Estimates for ideal, clean interfaces

| Compound | Functional | Remark | Ideal work of separation (W_sep) [J/m²] |
|---|---|---|---|
| Fd-3m NdMg2(110) on F-43m InP(110) | estimated r2SCAN+rVV10 | this method failed a lab check: work of separation | 1.98 |
| Fm-3m Ag(100)/Pm-3m YbHg(110) junction | estimated r2SCAN+rVV10 | - | 2.02 |
| Fm-3m Cu(111) on P42/nmc HfO2(100) | estimated r2SCAN+rVV10 | this method failed a lab check: work of separation | 1.18 |
| Fd-3m LaRh2(100)/I4/mmm In(101) junction | estimated r2SCAN+rVV10 | - | 2.7 |